# Properties predicted by machine learning for materials that may not exist (not simulated directly)

Compound, Symmetry, Functional, Remark, Result
"amorphous Ba-Hf-O-N (cation ratio Ba:Hf = 54:46, N/(N+O) = 0.05)", -, ML-r2SCAN+rVV10, a learned potential made the glass, Young's modulus 62 GPa
Gd/ZnTe(110), -, ML-r2SCAN, -, interface energy -2.4 J m-2
IrIBrCl, "P63mc, No. 186", ML-r2SCAN+rVV10, -, predicted bandgap 1.7 eV
ScNi2Ga/CdS(000-1), -, ML-r2SCAN, -, interface energy -1.2 J m-2